Machine-learning estimates, not calculations

* β-gallium sesquioxide [C2/m, no. 12], aluminum atom occupying a gallium lattice site next to manganese in an interstitial position: ML-predicted HSE06 hybrid DFT E_bind (energy released on pairing) for (Al(Ga)–Mn(i))^+1 formed from Al(Ga)^0 + Mn(i)^+1 0.01 eV
* sphalerite (zinc monosulfide), iron atom occupying a zinc lattice site next to a lutetium atom occupying a zinc lattice site: ML-HSE06 hybrid DFT E_bind (energy released on pairing) for (Fe(Zn)–Lu(Zn))^0 formed from Fe(Zn)^0 + Lu(Zn)^0 0.5 eV
* baddeleyite (zirconium(IV) oxide), potassium in an interstitial position next to potassium in an interstitial position: ML-estimated HSE06 hybrid DFT E_bind (energy released on pairing) for neutral defects 0.56 eV
* alpha-quartz silicon(IV) oxide, gallium atom occupying a silicon lattice site next to a niobium atom occupying a silicon lattice site: surrogate HSE06 hybrid DFT E_bind (energy released on pairing) for neutral defects 4.38 eV
* diamond cubic Si [Fd-3m], interstitial Cl next to interstitial K: estimated HSE06 hybrid DFT E_bind (energy released on pairing) for (Cl(i)–K(i))^+1 formed from Cl(i)^0 + K(i)^+1 0.34 eV
* alpha-aluminum(III) oxide, tin atom occupying an aluminum lattice site next to an aluminum monovacancy: ML-HSE06 hybrid DFT E_bind (energy released on pairing) for (Sn(Al)–V(Al))^+1 formed from Sn(Al)^+1 + V(Al)^0 0.79 eV
* 4H-carborundum, indium atom occupying a carbon lattice site next to oxygen in an interstitial position: ML-HSE06 hybrid DFT E_bind (energy released on pairing) for E_F at midgap 0.82 eV
* alpha-tin(II) oxide [P4/nmm, no. 129], aluminum atom occupying a tin lattice site next to a titanium atom occupying a tin lattice site: estimated HSE06 hybrid DFT E_bind (energy released on pairing) for neutral defects -0.02 eV